Estimates, from a fitted model

For each compound: ML-estimated thermal conductivity [W/mK]; ML-estimated θ_D [K]; ML-estimated enthalpy of formation [eV/atom]; ML-estimated volume per atom [Å³ per atom]; ML-estimated modulus of compression [gigapascals]
SnTe2 = 1.7 153 -0.21 31.5 29.0
Sc0.98Bi0.02BO3 = 19 686 -3.3 10.16 171
SrAg2GeSe4 (I222, No. 23) = 0.52 174 -0.76 25.4 39.8
KAlTe2 = 1.2 172 -1.0 32.5 20.0
NaCdSb = 1.1 179 -0.38 27.0 30.8
Rb2ZrZnSi2O8 = 1.7 423 -3.0 14.67 75
CaFeAs = 3.6 298 -0.73 19.40 65
GdSbSe2O = 1.5 210 -1.7 22.4 60
CdCr1.9Sc0.1Se4 = 2.8 233 -0.77 22.3 79
Y2MgTiH2O7 = 1.8 545 -3.0 10.54 119
Sr2MgP2 = 2.1 324 -1.2 26.8 47.4
NbFeAs = 10 415 -0.52 14.31 187
K0.9Cs0.1Cl = 3.1 213 -2.3 32.4 17.7
In3Se5Ag = 1.3 178 -0.55 27.8 34.8
Sr3Bi2Br2O5 = 1.3 214 -2.3 20.8 40.7
Y4Si3O12 = 4.8 545 -3.7 12.83 141
BeP = 17 731 -0.44 12.98 99
RbTiClO6 = 1.4 317 -1.4 15.16 34.1
AuAs = 11 161 0.03 20.8 63
CeP2Pt2 = 7.8 260 -1.1 17.32 134
Si3Br0.1N3.61O0.22 = 25 880 -1.4 11.53 207
Pm-3m RbCuF3 = 2.3 318 -2.4 14.15 54
Cs2Ba3V4O14 = 1.3 250 -2.8 18.53 34.7
Zr0.85Y0.15O1.926 = 2.1 548 -3.8 11.85 177
Hf1.9Rh0.1CuS4 = 1.8 261 -1.4 20.1 96
GeI3 = 0.9 102 -0.32 41.5 9.2
CsGdO2 = 2.2 282 -2.9 19.42 76
CrAs2 = 6.4 431 -0.22 16.08 121
Na3Cd3Ag3P4 = 1.4 236 -0.30 21.1 46.2
Sr2GeS4 = 1.3 255 -1.6 25.3 39.0
PbZnCl4 = 0.62 162 -1.3 26.2 26.1